## orthorhombic Li4Sc3Sb4 (space group Immm, no. 71)
ML-DFT-r2SCAN results
formation energy: -0.84 eV/atom

## orthorhombic (H3O)Co(AsF6)2F (space group Pnma, no. 62)
ML-r2SCAN+U+rVV10 results
formation energy: -2.09 eV/atom

## hexagonal PrCo4B (space group P6/mmm, no. 191)
ML-DFT-r2SCAN results
formation energy: -0.12 eV/atom

## Ba6GaN5 (space group P63/mcm)
ML-r2SCAN+rVV10 results
formation energy: -0.68 eV/atom